Values estimated by a neural network for materials that may not exist (not first-principles results)

- tetragonal Sc$_2$RuZn in P4/mmm, no. 123: ML-r2SCAN rms band velocity at the Fermi level 5.5 ×10⁵ m/s
- rhombohedral SnBi$_3$Te$_2$Au$_3$ in R3m, no. 160: ML-r2SCAN+rVV10 rms band velocity at the Fermi level 6.2 ×10⁵ m/s
- Ca2PdGa2 in C2/m: ML-r2SCAN rms band velocity at the Fermi level 4.3 ×10⁵ m/s
- triclinic Hg$_3$As$_4$Sb$_2$ in P$\bar{1}$, no. 2: ML-r2SCAN+rVV10 rms band velocity at the Fermi level 5.5 ×10⁵ m/s
- monoclinic ordered Ba$_{0.2}$Sr$_{0.3}$Ca$_{0.5}$ in C2/c, no. 15: ML-r2SCAN rms band velocity at the Fermi level 2.1 ×10⁵ m/s
- LaIr6Ge6 in Immm: ML-r2SCAN rms band velocity at the Fermi level 5.5 ×10⁵ m/s
- LaRhRuGa2 in I-4m2: ML-r2SCAN rms band velocity at the Fermi level 4.0 ×10⁵ m/s
- tetragonal Ti$_5$GaSn$_2$ in I4/mcm, no. 140: ML-r2SCAN rms band velocity at the Fermi level 2.0 ×10⁵ m/s